| compound | space group | case | method | E_f (close antisite pair) [eV] |
|---|---|---|---|---|
| Ir2Ge3 | P63/mmc | Ir and Ge on each other's sites, charge: 0 | ML-r2SCAN | 1.96 |
| CaCo2Si2 | I4/mmm, #139 | cobalt–silicon anti-site defect pair, charge: 0 | ML-r2SCAN | 3.02 |